All results below come from a machine-learned surrogate that estimates what the named method would give; none is a calculation or measurement. Some random noise has been added.

The value we adopt for the ML-predicted r2SCAN dopant segregation energy (positive if the dopant prefers the semiconductor interior to every interface site) of the W interstitial at an interface site in the Gd5Si3/Si(111) stack (remark: an idealized interface) is -2.84 eV.
The table lists the ML-predicted HSE06 binding energy (drop in energy from two distant neutral defects to one neutral pair) for an extra Fe atom between lattice sites with a single Mo interstitial as its nearest neighbour in bixbyite Sc2O3 as 0.09 eV.
For Hf on the Ge sublattice and an interstitial Na atom on neighbouring sites in Ge, ML-predicted HSE06 gives the binding energy (energy released when two neutral defects form a neutral pair) as 0.9 eV.
ML-predicted HSE06 capture energy (drop in energy on adding one neutral interstitial to the neutral cluster) for the complex formed when an extra Ti atom between lattice sites joins a cluster of three Be substituted next to a vacancy in Ge: 2.07 eV.
Entry for LiNbO3(11-20) (lithium niobate structure) coated with Rh(111), with Mg impurities at 8.2e14 cm⁻² at the boundary (remark: this method failed a lab check: a work of adhesion's change between two substrates): ML-predicted r2SCAN+rVV10 impurity-modified work of separation = 1.8 J/m2.
ML-predicted HSE06 | Y substituting for Si and an interstitial Ta atom side by side in SiGe, ordered as zinc blende (the real alloy is random) | pairing energy (isolated neutral defects minus neutral pair, positive if bound) | about 2.21 eV
